1. Fm-3m TaC(100) on R-3m KPrTe2(0001): ML-r2SCAN+rVV10 with HSE06 band edges (remark: this method failed a lab check; 4f levels left out) n-SBH 1.71 eV
2. Rb6SiF12 in R-3: ML-r²SCAN ΔH_f -2.95 eV atom⁻¹
3. amorphous Si61La20Sr19 oxynitride with 7% N: ML-r²SCAN (remark: a learned potential made the glass) predicted E_gap (incl. tail states) 3.91 eV
4. Ta2Co/Ge(111) metal-semiconductor junction: ML-r²SCAN areal energy density of the interface 0.67 J/m²
5. (100) ScMg surface in Pm-3m, #221: ML-r²SCAN work function 3.26 eV
6. (10-10) Zn19SbCN9S2 surface in P6_3/mmc, #194: ML-r²SCAN work function 4.52 eV
7. MgAu2Ga2 in P63/mmc: ML-r²SCAN shear modulus μ 23.2 GPa
8. C2/m ZnV2O6(001) on P4/nmm BiOI(001): ML-r2SCAN+rVV10 with HSE06 band edges valence band offset of ZnV2O6 with respect to BiOI -0.60 eV